A fitted model's guesses for materials that may not exist:

ML-r2SCAN gives the (103) facet of SrURu₂As₂O₂ (P4mm, No. 99) a surface energy of 1.18 J/m².
ML-r2SCAN predicts that KVO₃·H₂O (Pnma, No. 62) has a formation energy of -1.96 eV per atom.
ML-r2SCAN gives Y3Nb on amorphous SiO2 (remark: a learned potential made the glass; this method failed a lab check) an effective work function of 3.20 eV.
ML-r2SCAN gives Nb6YZn (Pm-3) a plasma frequency of 3.91 eV.